Estimates, from a fitted model

If I recall correctly, K0.47Pr0.47Ba0.06Ti0.99V0.01S3 [R3c] has an ML-estimated lattice parameter c of 15.41 ångströms. Mn5Sn0.06B2P0.94 (I4/mcm) shows an ML-estimated lattice constant c of around 1.059 nm.